# Values estimated by a neural network for real and hypothetical materials (not calculations)

| formula | space group | functional | remark | result |
|---|---|---|---|---|
| a-Si₂₂.₇Zr₁₀.₇O₆₆.₇ | - | ML-r²SCAN with HSE06's shift | a learned potential made the glass; this method failed a lab check | estimated optical band gap (Tauc) 5.84 eV |
| Zn₂SnGeAs₄ | P2₁ | ML-DFT-r2SCAN | - | formation energy from the elements -0.23 eV/atom |
| Hf3AlZn8 | R3m | ML-DFT-r2SCAN | - | intraband plasma frequency 3.26 eV |
| a-Hf₁₉.₈Nb₆Ta₅.₇O₆₈.₆ | - | ML-DFT-r2SCAN | a learned potential made the glass | static dielectric constant ε0 19.6 |